# Neural-network predictions for known or invented materials

Within ML-r2SCAN+rVV10, Zr₃Al₃C₅ (0001) on top of Zn₂PN₃ (100) (remark: this method failed a lab check) is found to have a work of separation of 2.2 J/m². Within ML-r2SCAN+rVV10 with HSE06 band edges, CoAl(110) on YOF(0001) (rhombohedral oxyfluoride structure) is found to have an electron barrier of 3.0 eV. MgS (100) on KLuS₂ (0001), lattice match 2 was studied in ML-r2SCAN+rVV10 with HSE06 band edges, where its valence offset (film less substrate) equals -3.4 eV. Within ML-DFT-r2SCAN, largely disordered LaMg on amorphous ZrO2 with 4.5 O/nm² between them (remark: a learned potential made the glass; this method failed a lab check) is found to have an effective work function of 3.4 eV. K2Al2Cd2Se3S3 in P1 was studied in ML-DFT-r2SCAN (remark: without LO-TO splitting), where its highest zone-center phonon frequency equals 457 cm⁻¹. A (010)-oriented surface of WNi₃Ga₂ in Cmmm was studied in ML-DFT-r2SCAN, where its surface energy equals 1.6 J/m². Within ML-r2SCAN+rVV10 with HSE06 band edges, BiI₃ (0001) on BP (100) is found to have a valence offset (film less substrate) of -0.8 eV. V₄Mo₃Al in Im-3m was studied in ML-DFT-r2SCAN, where its plasma frequency equals 4.3 eV. Sc₂Zr₂O₇ in C2/m was studied in ML-r2SCAN+rVV10, where its shear modulus equals 35 GPa. Ag₆CoSn₂ in P-62m was studied in ML-DFT-r2SCAN, where its plasma frequency equals 4.0 eV. Cr on InP(001) was studied in ML-DFT-r2SCAN, where its interface energy equals 0.9 J/m². C₂H₉NO₆P₂ in P-1 was studied in ML-DFT-r2SCAN, where its formation energy equals -1.1 eV per atom.